Estimates for ideal, clean interfaces

According to estimated r2SCAN+rVV10, C15 PrPt2(100) grown on face-centered cubic Rh(100) has an interface separation energy of 4.19 J/m^2. At the estimated r2SCAN+rVV10 level, YSi(010) with a Pb(111) overlayer (remark: this method has passed no lab check, and failed one on pairs that react) shows a work of interfacial separation per unit area of 1.35 J/m^2. At the estimated r2SCAN+rVV10 level, orthorhombic perovskite YScO3(001) grown on orthorhombic BaSiN2(010) shows an interface separation energy of 0.55 J/m^2. At the estimated r2SCAN+rVV10 level, hexagonal K3P(10-10) grown on trigonal SiO2(10-10) shows an interface separation energy of 1.72 J/m^2. At the estimated r2SCAN+rVV10 level, bct In(110) grown on cubic NiAl(110) shows an interface separation energy of 1.88 J/m^2. At the estimated r2SCAN+rVV10 level, cubic HoTe(100) grown on B2 PrHg(100) shows an interface separation energy of 1.41 J/m^2. At the estimated r2SCAN+rVV10 level, Fm-3m Xe(100) on R-3m B(10-11) shows an interface separation energy of 0.27 J/m^2. At the estimated r2SCAN+rVV10 level, FeSi-type PdGa(100) grown on layered LiNbO2(0001) (remark: this method failed a lab check: work of separation) shows an interface separation energy of 1.11 J/m^2.